Estimates for ideal, clean interfaces

1. Pm-3m MgAu (111)/Fm-3m Co₂FeAl (110) junction: surrogate r2SCAN+rVV10 work of separation (WoS) 2.62 J/m^2
2. Ir(111) on NiGe(210) (MnP structure): surrogate r2SCAN+rVV10 (remark: this method has passed no lab check, and failed one on pairs that react) interfacial cleavage energy 3.4 J/m^2
3. Pnma PtSi (101)/P6/mmm ThNi₂ (0001) junction: surrogate r2SCAN+rVV10 work of separation (WoS) 3.7 J/m^2
4. P42/mnm NiF2(100) on C2/c Ta2O5(110): surrogate r2SCAN+rVV10 work of separation (WoS) 0.96 J/m^2
5. R-3c LaAlO₃ (01-12)/P4/nmm BiOCl (001) junction: surrogate r2SCAN+rVV10 work of separation (WoS) 0.44 J/m^2
6. F-43m HoNiSb(110) on F-43m GaSb(110): surrogate r2SCAN+rVV10 work of separation (WoS) 1.85 J/m^2
7. Fddd RuAl2(001) on P-3m1 HfS2(0001): surrogate r2SCAN+rVV10 work of separation (WoS) 0.69 J/m^2
8. Fm-3m Fe3Si(110) on R-3m KLuS2(0001): surrogate r2SCAN+rVV10 (remark: this method failed a lab check: work of separation) work of separation (WoS) 0.33 J/m^2
9. P3221 SiO2(01-11) on R3m GeTe(11-20): surrogate r2SCAN+rVV10 work of separation (WoS) 0.39 J/m^2
10. Fm-3m Al(100) on R-3 ZnSnF6(11-20): surrogate r2SCAN+rVV10 (remark: this method failed a lab check: work of separation) work of separation (WoS) 1.31 J/m^2
11. R-3m Al4C3(0001) on P-3m1 Nd2O3(0001): surrogate r2SCAN+rVV10 work of separation (WoS) 1 J/m^2
12. P4mm PbTiO₃ (210)/Fm-3m KCl (110) junction: surrogate r2SCAN+rVV10 work of separation (WoS) 0.68 J/m^2
13. Pnnm CrB₄ (001)/C2/c SrGa₄O₇ (100) junction: surrogate r2SCAN+rVV10 (remark: this method failed a lab check: work of separation) work of separation (WoS) 2.52 J/m^2
14. Pm-3m VTc (100)/Imma Zn₂SnO₄ (100) [spinel (110)] junction: surrogate r2SCAN+rVV10 (remark: this method failed a lab check: work of separation) work of separation (WoS) 3.4 J/m^2
15. Im-3m W (110)/P6₃/mmc BN (0001) junction: surrogate r2SCAN+rVV10 (remark: this method failed a lab check: work of separation) work of separation (WoS) 0.96 J/m^2
16. P63/mmc Ti3Al(0001) on P4/mmm MnAl(001): surrogate r2SCAN+rVV10 work of separation (WoS) 4 J/m^2
17. I4/mmm TaNi2(110) on Fm-3m CdF2(111): surrogate r2SCAN+rVV10 (remark: this method failed a lab check: work of separation) work of separation (WoS) 1.47 J/m^2
18. Pca2₁ ZrO₂ (110)/F-43m AlSb (110) junction: surrogate r2SCAN+rVV10 work of separation (WoS) 1.03 J/m^2
19. Pm-3m SmRh (100)/Cmcm ZrSi₂ (010) junction: surrogate r2SCAN+rVV10 work of separation (WoS) 4.78 J/m^2
20. P-6m2 TaN (11-20)/P-3m1 BaMg₂Bi₂ (0001) junction: surrogate r2SCAN+rVV10 (remark: this method failed a lab check: work of separation) work of separation (WoS) 2.21 J/m^2
21. Pnma Cr3C2(101) on Im-3m W(110): surrogate r2SCAN+rVV10 work of separation (WoS) 5.63 J/m^2
22. P6₃/mmc Zr₂InN (10-10)/I4/mmm ZrH₂ (112) junction: surrogate r2SCAN+rVV10 work of separation (WoS) 2.35 J/m^2
23. Pm-3m BaNbO₃ (110)/R3m BaTiO₃ (11-20) junction: surrogate r2SCAN+rVV10 (remark: this method failed a lab check: work of separation) work of separation (WoS) 3.28 J/m^2
24. F-43m InP (110)/Fm-3m K₂Te (111) junction: surrogate r2SCAN+rVV10 work of separation (WoS) 0.21 J/m^2